Estimates, from a fitted model

ML-estimated thermal conductivity λ [W/(m K)]
CuSnTe₂ is 1.9
Rb2HgCl3 is 0.57
CaNaP is 3.5
Y₀.₉₉VFe₀.₀₁O₄ is 10
HO₂V is 8
Zr₀.₉₅Hf₀.₀₅Br₃.₂₃ is 1.0
Ba₀.₈₅Sr₀.₁₅NiS₂ is 1.3
Sc₀.₅Yb₁.₅Si₂O₇ [C2/m] is 3.9
RbScTe₂ is 1.5
BCa₂ClP₂ is 3.0
In₂O₂Sr₂Te₃ is 1.1
BMo₆O₁₂V is 4.4
BaSnAs2 is 1.7
ClO₁₈TlV₆ is 1.7
Cu3Sb7 is 19
P₂Pb₃Sc₂Se₁₄Sn₃ is 0.55